# Machine-learning estimates for real and hypothetical materials (not calculations)

compound  symmetry  system  method  remark  result
Ga0.4375In0.5625As/Hg0.25Cd0.1875Mg0.5625S0.75Te0.25 heterojunction on a (001) InP substrate  -  -  ML-HSE06 + spin-orbit coupling  -  estimated first layer's gap 0.6 eV
hafnia  P21/c, no. 14  aluminum on the hafnium site, under the most favorable growth conditions for the defect  ML-r2SCAN with HSE06 band edges  further charges may be stable  formation energy with Fermi level at valence band top (charge 0) 2.9 eV